Estimated by a model fitted to DFT

At the surrogate r²SCAN+rVV10 level, a film of NiO(100) on cubic C(100) shows a work of separation per unit area of 1.8 J m-2.